| Crystal | Space group | System | Theory | Remark | Result |
|---|---|---|---|---|---|
| Be₃WN₄ | Pmn2₁ | Cd substituting for Be (Cd_Be) | an ML model of the study of a defect (r2SCAN, against HSE06's band edges) | further charges may be stable | E_f(defect) at EF = (EV + EC)/2 for the most favorable chemical potentials 1.86 eV |
| KZnGaF₆ | P312 | - | ML-HSE06 hybrid DFT | - | estimated band gap Eg 7.41 eV |